Properties predicted by machine learning for known or invented materials.

Ni4U3Si4 (space group #71), (013) slab
functional: an ML model of the study of adsorption in HSE06+D4 (starting from r²SCAN's structures)
ΔE_ads of S (HSE06-D4): -2.93 eV